Estimates, from a fitted model

ML-estimated band gap energy [electronvolts]
P₁₅S [P-1] is 1.50
Cu₁.₈₅Zn₀.₁₃₂Hg₀.₅₂₈Cd₀.₄₄SnS₄.₁ [I-4] is 1.04
Bi₆Sr₃S₁₀I is 1.03
Ba₃S₂O₉ is 7.35
CuNb₂Ca₃O₉ is 2.56
Ag₂HoCa₂P₃ is 1.08
FeS0.02Se0.98 is 0.85
Ca₁.₉₉Ba₀.₀₁NiO₃ is 2.99
Na₁.₆Li₂.₄PbO₄ is 2.68
Li₉NSe₃ is 2.89
Cu₆PSbS₅ is 1.74
Cs8Mg3Sn10Se27 is 1.89
Cd3O2S is 1.83
Ta₂BaP₂O₁₁ is 4.03
ZnLiPSe₄ [I-4] is 2.47
GaAlS₃ is 3.40
B0.94Ga0.06N is 5.48
ZrS1.5Te0.5 is 0.90
NbLiTe2S7 is 1.49
NdCu₃AgS₄ is 1.47
Sn₀.₉₆In₀.₀₄S [Pnma] is 1.08
Mg0.97Gd0.594Al1.386O4 is 6.85
YTe₀.₅₈Ti₀.₄₂O₃ is 2.66
Mg₀.₁CsW₁.₉O₆ is 3.26